Machine-learning estimates, not calculations

Q: What does estimated r2SCAN+rVV10 give for cubic HfRu (111) on CsCl-type YbIn (111)?
A: The work of separation is 3.4 J/m².

Q: What does estimated r2SCAN+rVV10 give for cubic ScB12 (110) on orthorhombic BaPd (111)?
A: The work of separation is 2.4 J/m².

Task: estimate the estimated r2SCAN+rVV10 result for P6/mmm YGa2(0001) on P21/m HfS3(001) (remark: this method failed a lab check: work of separation).
Answer: work of separation 2.7 J/m²

Task: estimate the estimated r2SCAN+rVV10 result for wolframite-structured MgWO4 (010) with a CuPd (110) overlayer (remark: this method failed a lab check: a work of adhesion's change between two substrates).
Answer: work of separation 0.8 J/m²

Q: What does estimated r2SCAN+rVV10 give for A15 Nb3Te (110) on rock-salt MgO (100) (remark: this method failed a lab check: work of separation)?
A: The work of separation is 1.4 J/m².

Task: estimate the estimated r2SCAN+rVV10 result for cubic ScB12 (111) on trigonal MgBr2 (0001) (remark: this method failed a lab check: work of separation).
Answer: work of separation 0.3 J/m²

Q: What does estimated r2SCAN+rVV10 give for Cmcm VB(010) on I4/mmm Sr2TiO4(001) (remark: this method failed a lab check: work of separation)?
A: The work of separation is 1.2 J/m².

Task: estimate the estimated r2SCAN+rVV10 result for C15 HfMo2 (100) on hexagonal MnAs (10-10).
Answer: work of separation 3.1 J/m²

Task: estimate the estimated r2SCAN+rVV10 result for I4/mmm Mn2Au(110) on P42/mnm MoO2(101).
Answer: work of separation 2.2 J/m²

Q: What does estimated r2SCAN+rVV10 give for I4/mcm W5Si3(100) on Fm-3m PaN(100)?
A: The work of separation is 2.9 J/m².

Task: estimate the estimated r2SCAN+rVV10 result for I-43d Cu15Si4(110) on Fm-3m KH(110) (remark: this method failed a lab check: work of separation).
Answer: work of separation 1.1 J/m²

Q: What does estimated r2SCAN+rVV10 give for chalcopyrite CuBS2 (110) on β-ThCl4 (101)?
A: The work of separation is 0.2 J/m².

Task: estimate the estimated r2SCAN+rVV10 result for hexagonal MoN (10-11) on rhombohedral InF3 (01-12) (remark: this method failed a lab check: work of separation).
Answer: work of separation 1.8 J/m²

Q: What does estimated r2SCAN+rVV10 give for cubic GaP (111)A on 4H-CdBr2 (0001) [4H polytype]?
A: The work of separation is 0.3 J/m².

Q: What does estimated r2SCAN+rVV10 give for tetragonal CoGa3 (111) on fcc Au (110)?
A: The work of separation is 2.4 J/m².

Task: estimate the estimated r2SCAN+rVV10 result for hexagonal SrAg5 (0001) on rhombohedral MgTiO3 (0001) (remark: this method failed a lab check: work of separation).
Answer: work of separation 1.2 J/m²

Q: What does estimated r2SCAN+rVV10 give for Na(110) on Li2O(111) (antifluorite structure) (remark: this method failed a lab check: a work of adhesion's change between two substrates)?
A: The work of separation is 0.2 J/m².

Task: estimate the estimated r2SCAN+rVV10 result for I4/m Nb5Te4(100) on Fm-3m K2S(110) (remark: this method failed a lab check: work of separation).
Answer: work of separation 0.2 J/m²

Task: estimate the estimated r2SCAN+rVV10 result for cubic Co2MnGa (110) on rhombohedral AlF3 (11-20) (remark: this method failed a lab check: work of separation).
Answer: work of separation 0.6 J/m²

Task: estimate the estimated r2SCAN+rVV10 result for B2 TiRe (111) on rhombohedral BiI3 (0001) (remark: this method failed a lab check: work of separation).
Answer: work of separation 1.5 J/m²

Task: estimate the estimated r2SCAN+rVV10 result for hexagonal Mg (0001) on trigonal Nd2O2S (0001) (remark: this method failed a lab check: work of separation).
Answer: work of separation 0.7 J/m²

Task: estimate the estimated r2SCAN+rVV10 result for δ-NbN (100) on zinc-blende ZnTe (110) (remark: this method failed a lab check: work of separation).
Answer: work of separation 0.7 J/m²

Task: estimate the estimated r2SCAN+rVV10 result for Pm-3m ScPt(110) on I41/amd TiO2(101) (remark: this method failed a lab check: work of separation).
Answer: work of separation 1.7 J/m²

Task: estimate the estimated r2SCAN+rVV10 result for orthorhombic Ru2Si (100) on orthorhombic CaAg (001).
Answer: work of separation 2.8 J/m²

Task: estimate the estimated r2SCAN+rVV10 result for kagome CoSn (10-10) on hexagonal Tc (10-10).
Answer: work of separation 4.3 J/m²

Q: What does estimated r2SCAN+rVV10 give for P6/mmm YCu5(10-10) on I4/mmm ZrH2(101)?
A: The work of separation is 2.3 J/m².

Q: What does estimated r2SCAN+rVV10 give for Pm-3m VIr3(110) on Fm-3m Au(100)?
A: The work of separation is 3.6 J/m².

Task: estimate the estimated r2SCAN+rVV10 result for I4/mcm Pt3Ge(211) on P6/mmm LaGa2(10-11).
Answer: work of separation 3 J/m²

Q: What does estimated r2SCAN+rVV10 give for β-Ta2N (0001) on rhombohedral Ti2O3 (0001)?
A: The work of separation is 3.4 J/m².

Q: What does estimated r2SCAN+rVV10 give for β-Ta2N (10-10) on cubic YSe (100)?
A: The work of separation is 1.8 J/m².

Q: What does estimated r2SCAN+rVV10 give for monoclinic TaON (100) on monoclinic ScNbO4 (010)?
A: The work of separation is 1.8 J/m².

Task: estimate the estimated r2SCAN+rVV10 result for Pm-3n Nb3Pt(110) on I41/a CaZnF4(001) (remark: this method failed a lab check: work of separation).
Answer: work of separation 1.8 J/m²